| Compound | Theory | γ_int [J/m²] |
|---|---|---|
| AlGaN2(0001)/Pd5B2 interface | ML-r2SCAN | 1.4 |
| InGaP2(110)/ScB12 interface | ML-r2SCAN | 1.5 |
| ZnO(0001)/LaIr2 interface | ML-r2SCAN | -2.6 |
| InGaAs2(001)/Ti2Ga3 interface | ML-r2SCAN | 0.6 |
| InAlP2(001)/Hf5Sn3 interface | ML-r2SCAN | -0.2 |
| ScNiGa2 on GaN(000-1) | ML-r2SCAN | 0.4 |
| CuZn on diamond(001) | ML-r2SCAN | 4.2 |
| AlGaN2(10-10)/IrSn2 interface | ML-r2SCAN | 2.0 |
| Ca2N on ZnO(10-10) | ML-r2SCAN | -2.5 |
| Ge(111)/NbN interface | ML-r2SCAN | 0.7 |
| InAlAs2(110)/Rh2Si interface | ML-r2SCAN | 0.9 |
| Ge(111)/Au3In interface | ML-r2SCAN | 0.3 |